Surrogate-model predictions.

P213 OsSi(100) on Pnma TiB(001) by ML-r2SCAN+rVV10 → minimum interfacial distance 2.03 Å
Ca3P6O6N8 (P-3, no. 147), silicon-for-nitrogen substitution by ML-DFT-HSE06 (remark: further charges may be stable) → Ec − ε(0/-) 3.09 eV
CsAuI4 (P21/c, no. 14) by ML-r2SCAN+rVV10 → hole mass parallel to the c-axis 1.46 mₑ
Ni8SeAs2 (C2/m, no. 12) by ML-DFT-r2SCAN → transverse speed of sound 2.27 km/s
Sr3In3Ge8 (Immm, no. 71) by ML-DFT-r2SCAN → C13 33 GPa
Rb3TaTe4 (Pnma, no. 62) by ML-r2SCAN+rVV10 → C11 23 GPa
Ca2MgCu9 (R-3m, no. 166) by ML-DFT-r2SCAN → density of states at the Fermi level 0.387 per eV per atom
Mg3Zn2Cr (P4/mmm, no. 123) by ML-DFT-r2SCAN → free-carrier plasma energy without interband screening 5.97 eV
ScGe2TaO8 (I-4m2) by ML-r2SCAN shifted to the HSE06 gap → limiting efficiency of a 0.5-micrometre-thick solar cell based on the direct absorption spectrum 0.0 %
PdBr4 (Fdd2, no. 43) by ML-r2SCAN shifted to the HSE06 gap → c-axis refractive index at 589 nm 3.39
C12H11GaITb3O (P-1, no. 2) by ML-r2SCAN+rVV10 shifted to the HSE06 gap → lowest photon energy with direct absorption coefficient α_dir ≥ 10 μm⁻¹ 3.86 eV
Ca6CoFe(SeO3)8 (I-4, no. 82) by ML-r2SCAN+U → mean atomic volume 15.5 Å³ per atom
LiCoIO6 (C2) by ML-DFT-r2SCAN → predicted minimum vertical gap between the valence and conduction bands 1.22 eV
GaNi3 (Fm-3m, no. 225) by ML-DFT-r2SCAN → average phonon frequency ⟨ω⟩ 194 cm⁻¹
Y3Pt4In7 (C2/m, no. 12) by ML-DFT-r2SCAN → reflectivity (633 nm) 63.3 %
Zn4Ga6Ni5 (Fm-3m) by ML-DFT-r2SCAN → lattice vibrational free energy at 600 K -159 meV/atom